Machine-learning estimates, not calculations

* diamond cubic Si (space group Fd-3m), extra, interstitial copper atom paired with an extra, interstitial sodium atom: ML-predicted HSE06 binding energy evaluated at the valence band's top -0.23 eV
* ceria (CeO2), complex of a single Mg atom replacing Ce and substitutional Mg on the Ce site at nearest-neighbour separation: surrogate HSE06 binding energy for Mg_Ce(-2) + Mg_Ce(0) → Mg_Ce–Mg_Ce(-2) 0.86 eV
* zinc-blende InP (space group F-43m), Sn_In-Li_i pair: ML-estimated HSE06 pair binding energy at total charge +2 -0.35 eV
* rutile SnO2, Ti replacing a Sn atom paired with an O_i interstitial: estimated HSE06 complex binding energy, Ti_Sn(0) + O_i(+2) → Ti_Sn–O_i(+2) 0.92 eV
* HfZrO4 (space group Pc), Fe on Hf's site next to Sr on Hf's site, an ordered alloy: ML-HSE06 complex binding energy for total charge -5 -0.68 eV
* α-Al2O3 (space group R-3c), substitutional Cl on the O site adjacent to a single Fe atom replacing Al: ML-predicted HSE06 pair binding energy (Cl_O(+1) + Fe_Al(-1) → Cl_O–Fe_Al(0)) 1.04 eV
* 2H-MoS2 (space group P63/mmc), Ge on Mo's site next to Te on S's site: ML-HSE06 binding energy of the pair in charge state -2 0.13 eV
* α-quartz GeO2, first-neighbour pair formed by Cu substituting for Ge and Ag substituting for Ge: surrogate HSE06 binding energy of the complex formed via Ag_Ge(-2) + Cu_Ge(-1) → Ag_Ge–Cu_Ge(-3) -0.15 eV